Estimates for ideal, clean interfaces

Crystal & Functional & Remark & Work of separation [J/m2] \\
\hline
I4/mmm NbPd$_3$ (112)/Fd$\bar{3}$m LiGa (111) stack & surrogate r²SCAN+rVV10 & - & 2.13 \\
P4/nmm HfSiS (001)/Fm$\bar{3}$m K$_2$PdCl$_6$ (100) stack & surrogate r²SCAN+rVV10 & this method failed a lab check: work of separation & 0.22 \\
P42/mnm RuO2(100) on Pm-3m CoGa(111) & surrogate r²SCAN+rVV10 & - & 2.78 \\
P4/mmm PdHg (101)/Pm$\bar{3}$n Nb$_3$Ge (100) stack & surrogate r²SCAN+rVV10 & - & 2.8 \\